# ML estimates for known or invented materials

ML-r2SCAN meta-GGA run on CaBeO2 in Pna21 finished: maximum longitudinal piezoelectric coefficient d_33* = 20.0 pC/N